| Formula | Symmetry | Theory | Bulk modulus B [GPa] |
|---|---|---|---|
| Mn₄O₉Ta₂ | P-3c1 | ML-r2SCAN+U | 156 |